{"formula": "FeSe₈Zn₇", "sg": "Cmcm, No. 63", "xc": "ML-DD-r²SCANH with spin-orbit coupling", "estimated energy band gap [eV]": 2.31}
{"formula": "I₆ThTl₂", "sg": "C2/c, No. 15", "xc": "ML-DFT-HSE06", "estimated energy band gap [eV]": 3.23}
{"formula": "Bi₂Mg₂Na₂O", "sg": "I4/mmm, No. 139", "xc": "ML-DFT-HSE06", "estimated energy band gap [eV]": 0.00}
{"formula": "CaCsSScSe₂", "sg": "Cmcm, No. 63", "xc": "ML-DFT-HSE06", "estimated energy band gap [eV]": 2.46}